These calculated values have been blurred a little, so none is exact

monoclinic HfO2 (P21/c, No. 14), Sc–Y defect pair (Sc_Hf–Y_Hf) by approximate hybrid DFT (HSE06) -> transition level above valence band (0/-2) 0.91 eV
cubic BN, S–vacancy defect pair (S_N–V_N) by approximate hybrid DFT (HSE06) (remark: S_N–v_N can rearrange into a lower defect; v_N can rearrange into a lower defect) -> binding energy (positive if they attract) (S_N(+1) + v_N(0) → S_N–v_N(+1)) 1.16 eV
4H-SiC, As–O defect pair (As_Si–O_i) by approximate hybrid DFT (HSE06) -> binding energy (positive if they attract) (As_Si(+1) + O_i(0) → As_Si–O_i(+1)) 0.14 eV
rhombohedral AlLaO3 (R-3c, No. 167), Si–Sr defect pair (Si_Al–Sr_La) by approximate hybrid DFT (HSE06) -> binding energy (positive if they attract) (Si_Al(+1) + Sr_La(0) → Si_Al–Sr_La(+1)) -0.18 eV
monoclinic indium gallium zinc oxide (InGaZnO4) (P2/m, No. 10), Sn–vacancy defect pair (Sn_Ga–V_In), modeled as an ordered alloy by approximate hybrid DFT (HSE06) (remark: Sn_Ga–v_In(-1) can rearrange into a lower defect; Sn_Ga–v_In(-2) can rearrange into a lower defect; Sn_Ga–v_In can rearrange into a lower defect) -> transition level above valence band (-1/-2) 1.27 eV
zinc-blende GaP, Zr_i migration, neutral charge state, unpaired electrons: 2 by approximate DFT (r2SCAN) -> migration barrier (in all three dimensions) 1.4 eV
cuprite Cu2O, H_i migration, 1+ charge state by approximate DFT (r2SCAN) -> migration barrier (in all three dimensions) 0.62 eV
wurtzite ZnO, Cu incorporated on the Zn sublattice by approximate hybrid DFT (HSE06) -> transition level above valence band (+1/0) -0.12 eV
Si-I, Se–Cl defect pair (Se_Si–Cl_i) by approximate hybrid DFT (HSE06) -> binding energy (positive if they attract) (Se_Si(0) + Cl_i(+1) → Se_Si–Cl_i(+1)) 1.38 eV
zinc-blende ZnTe, Sn–vacancy pair moving on the Zn sublattice, neutral charge state by approximate DFT (r2SCAN) -> migration barrier (in all three dimensions) 1.81 eV
wurtzite GaN, Sn–H defect pair (Sn_Ga–H_i) by approximate hybrid DFT (HSE06) -> binding energy (positive if they attract) (Sn_Ga(+1) + H_i(-1) → Sn_Ga–H_i(0)) 0.71 eV
monoclinic ordered Hf0.5Zr0.5O2 (Pc, No. 7), N–N defect pair (N_O–N_O), modeled as an ordered alloy by approximate hybrid DFT (HSE06) -> transition level below conduction band (+3/+2) 3.75 eV
2H-WSe2, Nb–vacancy defect pair (Nb_W–V_W) by approximate hybrid DFT (HSE06) -> binding energy (positive if they attract) (Nb_W(-1) + v_W(0) → Nb_W–v_W(-1)) 0.28 eV
α-quartz SiO2 (P3221), C on Si's site next to interstitial O by approximate hybrid DFT (HSE06) -> binding energy (positive if they attract) (C_Si(0) + O_i(+1) → C_Si–O_i(+1)) 1.75 eV
monoclinic ZrO2, Y–vacancy defect pair (Y_Zr–V_O) by approximate hybrid DFT (HSE06) (remark: the host may rearrange around Y_Zr(+1)) -> binding energy (positive if they attract) (Fermi level at the host's own trapped hole's level) 0.25 eV
β-Ga2O3, Fe_i migration, 2+ charge state, unpaired electrons: 4 by approximate DFT (r2SCAN) -> migration barrier (along [0 1 0]) 0.65 eV
ZB InP, Mg–vacancy defect pair (Mg_In–V_In) by approximate hybrid DFT (HSE06) (remark: Mg_In–v_In can rearrange into a lower defect; v_In can rearrange into a lower defect) -> binding energy (positive if they attract) (Fermi level at the conduction band's bottom) -0.51 eV
CaF2 (Fm-3m), Ge migration by the interstitial mechanism, fluorite-type, charge +2 by approximate hybrid DFT (HSE06) (remark: r2SCAN's barrier changed by -0.34 eV from the smaller supercell to the larger, so it may not be converged in the cell's size) -> migration barrier (in all three dimensions) 1.97 eV
orthorhombic Si2N2O (Cmc21, No. 36), B–B defect pair (B_Si–B_Si) by approximate hybrid DFT (HSE06) -> transition level above valence band (-1/-2) 2.44 eV
romarchite (SnO), In–Na defect pair (In_Sn–Na_Sn) by approximate hybrid DFT (HSE06) -> binding energy (positive if they attract) (Fermi level at mid-gap) -0.29 eV
rutile TiO2 (P42/mnm), Ga on Ti's site next to a vacancy of O by approximate hybrid DFT (HSE06) (remark: sensitive to the host's soft mode) -> binding energy (positive if they attract) (Ga_Ti(-1) + v_O(+1) → Ga_Ti–v_O(0)) -0.11 eV
wurtzite AlN (P63mc), B on Al's site next to Zr on Al's site by approximate hybrid DFT (HSE06) -> binding energy (positive if they attract) (B_Al(0) + Zr_Al(0) → B_Al–Zr_Al(0)) 0.38 eV
α-Al2O3 (R-3c, No. 167), Cl–H defect pair (Cl_O–H_i) by approximate hybrid DFT (HSE06) -> transition level above valence band (+2/0) 4.95 eV
α-quartz GeO2 (P3121), vacancy of Ge next to a vacancy of O by approximate hybrid DFT (HSE06) (remark: the host may rearrange around v_Ge–v_O(0); v_Ge–v_O(0) may not be converged; v_Ge–v_O can rearrange into a lower defect) -> transition level above valence band (+1/0) 2.18 eV
zircon-type ZrSiO4, Br_i migration, 1- charge state by approximate hybrid DFT (HSE06) (remark: In r2SCAN a form with the displaced host atom further from the guest, or the host further rearranged, lies up to 1.1 eV below the lowest compact form) -> migration barrier (along [0 0 1]) 0.22 eV
cubic Y2O3 (Ia-3), Ge on Y's site next to N on O's site by approximate hybrid DFT (HSE06) (remark: some electrons of Ge_Y–N_O(-3) may be the host's own) -> transition level above valence band (-2/-3) 5.53 eV
fcc Cu, Ge–vacancy pair moving on the Cu sublattice by approximate DFT (r2SCAN) -> migration barrier (in all three dimensions) 0.56 eV
rock-salt TiN, In–vacancy pair moving on the Ti sublattice by approximate DFT (r2SCAN) -> migration barrier (in all three dimensions) 3.85 eV
zinc-blende CdTe, In–P defect pair (In_Cd–P_Te) by approximate hybrid DFT (HSE06) -> binding energy (positive if they attract) (between neutral defects) 1.92 eV
MoS2 (P63/mmc), N migration by the interstitial mechanism, bulk 2H, charge -1 by approximate DFT (r2SCAN) -> migration barrier (within the (0 0 1) plane) 2.16 eV
zinc-blende AlAs, Ge–vacancy pair moving on the Al sublattice, 2- charge state by approximate DFT (r2SCAN) -> migration barrier (in all three dimensions) 2.6 eV
fcc Ir, H_i migration by approximate DFT (r2SCAN) -> migration barrier (in all three dimensions) 0.08 eV